A fitted model's guesses for possibly hypothetical materials:

formula, method, remark, zero-frequency dielectric constant
amorphous Sn66Si20In10Zn4 oxide, ML-r²SCAN, a learned potential made the glass, 12.5
"amorphous hafnium silicon tungsten yttrium oxide (Si/(Hf+Si+W+Y) = 0.24, W/(Hf+Si+W+Y) = 0.23, Y/(Hf+Si+W+Y) = 0.08)", ML-r²SCAN, a learned potential made the glass, 11.4
amorphous Y76Zr15Mg9 oxynitride with 28% N, ML-r²SCAN, a learned potential made the glass, 20.7
"amorphous Si-H-W-O (28 at.% H, 26 at.% W and 5 at.% O, balance Si, mass density 2.539 g cm⁻³)", ML-r²SCAN, a learned potential made the glass, 15.5
"amorphous GaON (46.7 at.% Ga, 19.7 at.% O and 33.6 at.% N)", ML-r²SCAN, a learned potential made the glass, 12.5
"amorphous tin boron zinc gallium oxide (B/(Sn+B+Zn+Ga) = 0.23, Zn/(Sn+B+Zn+Ga) = 0.21, Ga/(Sn+B+Zn+Ga) = 0.13)", ML-r²SCAN, a learned potential made the glass, 12.0
amorphous silicon boron phosphorus oxide (Si0.79B0.12P0.09O1.985), ML-r²SCAN, a learned potential made the glass, 3.79
"amorphous HfLaON (19.1 at.% Hf, 17.7 at.% La, 60 at.% O and 3.2 at.% N)", ML-r²SCAN, a learned potential made the glass, 22.6